Estimates for ideal, clean interfaces

NbGa3 (001)/YN (100) junction | ML-predicted r²SCAN+rVV10 (remark: this method failed a lab check: work of separation) | work of separation per unit area: 1.31 J/m^2
Fm-3m Au(110) on P-3m1 CaCd2Sb2(10-11) | ML-predicted r²SCAN+rVV10 (remark: this method failed a lab check: work of separation) | work of separation per unit area: 1.41 J/m^2
I-4 Ni3P(101) on C2/m TaAs2(10-1) | ML-predicted r²SCAN+rVV10 | work of separation per unit area: 2.32 J/m^2
PtGe (001)/LaGa2 (0001) junction | ML-predicted r²SCAN+rVV10 | work of separation per unit area: 2.69 J/m^2
LaCuO3 (11-20)/CaF2 (110) junction | ML-predicted r²SCAN+rVV10 (remark: this method failed a lab check: work of separation) | work of separation per unit area: 0.86 J/m^2
HfH2 (101)/KMgF3 (100) junction | ML-predicted r²SCAN+rVV10 (remark: this method failed a lab check: work of separation) | work of separation per unit area: 0.61 J/m^2
Ti (10-10)/NdMg2 (110) junction | ML-predicted r²SCAN+rVV10 | work of separation per unit area: 2.76 J/m^2
Pm-3m HoTl(100) on Fm-3m MgS(100) | ML-predicted r²SCAN+rVV10 (remark: this method failed a lab check: work of separation) | work of separation per unit area: 1.46 J/m^2
Bi2O2S (021)/PbSe (111) junction | ML-predicted r²SCAN+rVV10 | work of separation per unit area: 0.38 J/m^2
Fm-3m Cu(110) on P42/mnm MnO2(110) | ML-predicted r²SCAN+rVV10 (remark: this method failed a lab check: work of separation) | work of separation per unit area: 1.99 J/m^2
WSi2 (001)/SrMg (111) junction | ML-predicted r²SCAN+rVV10 | work of separation per unit area: 2.41 J/m^2
P63/mmc Re(10-10) on Cmcm HfSi2(001) | ML-predicted r²SCAN+rVV10 | work of separation per unit area: 3.96 J/m^2